AuSbOS (P2₁, monoclinic) was studied in ML-r2SCAN, where its estimated hydrostatic deformation potential of the lowest direct gap (dE/d ln V) equals 2.63 eV.
CdHAsO₃ (R3̄, rhombohedral) was studied in ML-r2SCAN, where its highest phonon frequency ω_max equals 2815 cm-1.
Ca₂Ti₃O₈ (P6₃mc, hexagonal) was studied in ML-r2SCAN+SOC, where its magnitude of the conduction-band spin splitting equals 0.0 meV.
Cu₂Pd₃S₄ (P3̄m1, trigonal) was studied in ML-r2SCAN+rVV10, where its ρ equals 6.53 g/cc.